Surrogate-model predictions

ML-predicted r²SCAN gives P<sub>i</sub> diffusion in HfO<sub>2</sub> in Pca2<sub>1</sub>, #29 (polar orthorhombic, q = +1) a migration barrier of 1.08 eV.